Machine-learning estimates for possibly hypothetical materials

Formula; Theory; Remark; Result
Sm₀.₇Ba₀.₃O₁.₃₅ deposited on WSe₂ monolayer; ML-r2SCAN with hybrid band edges; "a learned potential made the glass; this method failed a lab check; 4f levels left out"; CBO (Sm₀.₇Ba₀.₃O₁.₃₅ relative to WSe₂) 2.6 eV
Y₀.₆Al₀.₄S₁.₀₉N₀.₂₇ deposited on GaN; ML-r2SCAN with hybrid band edges; "a learned potential made the glass; this method failed a lab check"; CBO (Y₀.₆Al₀.₄S₁.₀₉N₀.₂₇ relative to GaN) 1.2 eV
Ti₀.₉Pr₀.₁O₁.₉₅ deposited on GaN; ML-r2SCAN with hybrid band edges; "a learned potential made the glass; this method failed a lab check; 4f levels left out"; CBO (Ti₀.₉Pr₀.₁O₁.₉₅ relative to GaN) 0.7 eV
amorphous Sc2Ti2O7 on monolayer WSe2; ML-r2SCAN with hybrid band edges; "a learned potential made the glass; this method failed a lab check"; CBO (Sc₂Ti₂O₇ relative to WSe₂) 0.5 eV
AlO₀.₃₃N₀.₇₈ deposited on SiGe; ML-r2SCAN with hybrid band edges; "a learned potential made the glass; this method failed a lab check"; CBO (Al₁O₀.₃₃N₀.₇₈ relative to SiGe) 1.3 eV
Ca₀.₇Sm₀.₃O₁.₁₅ deposited on WS₂ monolayer; ML-r2SCAN with hybrid band edges; "a learned potential made the glass; this method failed a lab check; 4f levels left out"; CBO (Ca₀.₇Sm₀.₃O₁.₁₅ relative to WS₂) 2.9 eV
Ti₀.₇Dy₀.₃O₁.₅₉N₀.₁₈ deposited on InGaAs₂; ML-r2SCAN with hybrid band edges; "a learned potential made the glass; this method failed a lab check; 4f levels left out"; CBO (Ti₀.₇Dy₀.₃O₁.₅₉N₀.₁₈ relative to InGaAs₂) 1.6 eV
Ti₀.₆Cd₀.₄O₁.₆ deposited on WS₂ monolayer; ML-r2SCAN with hybrid band edges; "a learned potential made the glass; this method failed a lab check"; CBO (Ti₀.₆Cd₀.₄O₁.₆ relative to WS₂) 1.0 eV
Tb₀.₉Si₀.₁O₁.₅₅ deposited on Si₃Ge; ML-r2SCAN with hybrid band edges; "a learned potential made the glass; this method failed a lab check; 4f levels left out"; CBO (Tb₀.₉Si₀.₁O₁.₅₅ relative to Si₃Ge) 2.0 eV
amorphous La0.8Al0.2O1.5 on SiGe; ML-r2SCAN with hybrid band edges; "a learned potential made the glass; this method failed a lab check"; CBO (La₀.₈Al₀.₂O₁.₅ relative to SiGe) 2.4 eV
Y₀.₉Hf₀.₁O₁.₅₅ deposited on GaN; ML-r2SCAN with hybrid band edges; "a learned potential made the glass; this method failed a lab check"; CBO (Y₀.₉Hf₀.₁O₁.₅₅ relative to GaN) 1.4 eV
Al₀.₉Si₀.₁O₁.₅₅ deposited on WSe₂ monolayer; ML-r2SCAN with hybrid band edges; "a learned potential made the glass; this method failed a lab check"; CBO (Al₀.₉Si₀.₁O₁.₅₅ relative to WSe₂) 1.4 eV
Al₀.₈Pr₀.₂O₁.₅ deposited on Ge; ML-r2SCAN with hybrid band edges; "a learned potential made the glass; this method failed a lab check; 4f levels left out"; CBO (Al₀.₈Pr₀.₂O₁.₅ relative to Ge) 2.9 eV
Al₀.₈Ga₀.₂O₁.₅ deposited on MoS₂ monolayer; ML-r2SCAN with hybrid band edges; "a learned potential made the glass; this method failed a lab check"; CBO (Al₀.₈Ga₀.₂O₁.₅ relative to MoS₂) 1.6 eV
amorphous Ti0.6Sn0.4O1.71N0.19 on 4H-SiC; ML-r2SCAN with hybrid band edges; "a learned potential made the glass; this method failed a lab check"; CBO (Ti₀.₆Sn₀.₄O₁.₇₁N₀.₁₉ relative to 4H-SiC) -0.6 eV
Ta₀.₆Tb₀.₄O₂.₁ deposited on MoTe₂ monolayer; ML-r2SCAN with hybrid band edges; "a learned potential made the glass; this method failed a lab check; 4f levels left out"; CBO (Ta₀.₆Tb₀.₄O₂.₁ relative to MoTe₂) 1.4 eV
Ca₀.₇Ba₀.₃O deposited on GaN; ML-r2SCAN with hybrid band edges; "a learned potential made the glass; this method failed a lab check"; CBO (Ca₀.₇Ba₀.₃O₁ relative to GaN) 1.0 eV
Ta₀.₇P₀.₃O₂.₅ deposited on 4H-SiC; ML-r2SCAN with hybrid band edges; "a learned potential made the glass; this method failed a lab check"; CBO (Ta₀.₇P₀.₃O₂.₅ relative to 4H-SiC) 0.9 eV
amorphous Dy2O3 on GaP; ML-r2SCAN with hybrid band edges; "a learned potential made the glass; this method failed a lab check; 4f levels left out"; CBO (Dy₂O₃ relative to GaP) 1.0 eV
In₀.₉Be₀.₁O₁.₄₅ deposited on InAs; ML-r2SCAN with hybrid band edges; "a learned potential made the glass; this method failed a lab check"; CBO (In₀.₉Be₀.₁O₁.₄₅ relative to InAs) 0.2 eV
Ge₀.₈Zr₀.₂O₂ deposited on GaN; ML-r2SCAN with hybrid band edges; "a learned potential made the glass; this method failed a lab check"; CBO (Ge₀.₈Zr₀.₂O₂ relative to GaN) 1.3 eV
Ti₀.₈La₀.₂O₁.₉ deposited on WSe₂ monolayer; ML-r2SCAN with hybrid band edges; "a learned potential made the glass; this method failed a lab check"; CBO (Ti₀.₈La₀.₂O₁.₉ relative to WSe₂) 0.3 eV
amorphous Hf2Sc2O7 on Ga2AsSb; ML-r2SCAN with hybrid band edges; "a learned potential made the glass; this method failed a lab check"; CBO (Hf₂Sc₂O₇ relative to Ga₂AsSb) 2.5 eV
amorphous Lu0.7Zr0.3O1.65 on monolayer WSe2; ML-r2SCAN with hybrid band edges; "a learned potential made the glass; this method failed a lab check"; CBO (Lu₀.₇Zr₀.₃O₁.₆₅ relative to WSe₂) 2.3 eV